A fitted model's guesses for known or invented materials

Fm-3m AgBr(111)/Pm-3m Ca3BiN(100) heterointerface by ML-r2SCAN+rVV10 with HSE06 band edges => valence offset (film less substrate) -2.31 eV
Al0.1875Ga0.8125P/AlAs0.1875P0.8125 interface, strained to GaSb (001) by ML-HSE06 + SOC (remark: this method failed a lab check) => electron barrier from the first layer into the second 0.09 eV
glassy Al0.51Si0.38Zn0.11O1.635 by ML-r2SCAN (remark: a learned potential made the glass) => static dielectric constant 6.78
Mg3Ni3In2 (P4/mmm) by ML-r2SCAN, quasi-harmonic to first order => mean linear thermal expansion at 300 K by r2SCAN 19.1 10⁻⁶/K